Ca₅Pd₂Au (No. 140) was studied in ML-DFT-r2SCAN, where its minimum plasma frequency equals 2.70 eV. Zn₆AuAl₅ (No. 71) was studied in ML-DFT-r2SCAN, where its minimum plasma frequency equals 7.98 eV. Ta4Nb2Pd3Se5S10 (C2/m) was studied in ML-DFT-r2SCAN, where its minimum plasma frequency equals 0.31 eV. Within ML-DFT-r2SCAN, TaPdCa₂ (No. 59) is found to have a minimum plasma frequency of 1.45 eV. ZrRh₅In₂ (No. 139) was studied in ML-DFT-r2SCAN, where its minimum plasma frequency equals 2.69 eV. BaNiPtAl₂ (No. 119) was studied in ML-DFT-r2SCAN, where its minimum plasma frequency equals 3.29 eV. Within ML-DFT-r2SCAN, CaZn₂Ni₉ (No. 166) is found to have a minimum plasma frequency of 3.34 eV. Within ML-r²SCAN+rVV10, CdTi₆N₄ (No. 63) is found to have a minimum plasma frequency of 2.09 eV. Within ML-DFT-r2SCAN, PRuGa (P-62m) is found to have a minimum plasma frequency of 2.24 eV. MnAg9 (P4/mmm) was studied in ML-DFT-r2SCAN, where its minimum plasma frequency equals 6.34 eV. Within ML-DFT-r2SCAN, Nb15VSiGeSb3 (P63mc) is found to have a minimum plasma frequency of 1.90 eV. Within ML-DFT-r2SCAN, Rb₃Au₃In (No. 12) is found to have a minimum plasma frequency of 1.55 eV. Ti₄Ga₂Ir₃Rh₃ (No. 12) was studied in ML-DFT-r2SCAN, where its minimum plasma frequency equals 1.62 eV. Hf₃Ti₂ (No. 15) was studied in ML-DFT-r2SCAN, where its minimum plasma frequency equals 2.49 eV. Within ML-DFT-r2SCAN, Fe₂Pd₃Au₃ (No. 47) is found to have a minimum plasma frequency of 3.69 eV. Within ML-DFT-r2SCAN, Sc₃Ru₂ (No. 123) is found to have a minimum plasma frequency of 4.05 eV.